Machine-learning estimates, not calculations

Compound & Functional & Remark & Work of separation [J/m²] \\
\hline
Pd(001) on NbN(110) (rock salt structure) & ML-r2SCAN+rVV10 & this method has passed no lab check, and failed one on pairs that react & 3.6 \\
ScAl3(111)/TaN(11-20) (P-6m2) & ML-r2SCAN+rVV10 & - & 3.4 \\
TaO2(100)/Rh2P(111) & ML-r2SCAN+rVV10 & - & 1.3 \\
PdCu3(100)/Ni2B(101) & ML-r2SCAN+rVV10 & - & 3.7 \\
VTc(111)/BaMg2Sb2(0001) & ML-r2SCAN+rVV10 & this method failed a lab check: work of separation & 2.3 \\
MoSi2(110)/hexagonal La(0001) & ML-r2SCAN+rVV10 & - & 2.9 \\
LaH2(110)/ZrTe2(0001) & ML-r2SCAN+rVV10 & - & 1.1 \\
C2/m Pt3Si(10-1) on Fm-3m Pt(110) & ML-r2SCAN+rVV10 & - & 3.8 \\
V3S(100)/TaB(010) & ML-r2SCAN+rVV10 & - & 5.2 \\
Yb(111)/V2GaC(0001) & ML-r2SCAN+rVV10 & - & 2.7 \\
LuRh2(100)/Cu6Sn5(001) & ML-r2SCAN+rVV10 & - & 3.4 \\
TaSi2(0001)/PrHg(111) & ML-r2SCAN+rVV10 & - & 2.4 \\
YPt3(100)/ScB2(11-20) & ML-r2SCAN+rVV10 & - & 4.8 \\
Rb2O(110)/SnSe2(0001) & ML-r2SCAN+rVV10 & - & 0.6 \\
P-3m1 Ba3MgNb2O9(10-12) on Pm-3m BaSnO3(100) & ML-r2SCAN+rVV10 & - & 1.5 \\
Tm(0001)/La4Ti3O12(01-12) & ML-r2SCAN+rVV10 & this method failed a lab check: work of separation & 2.2 \\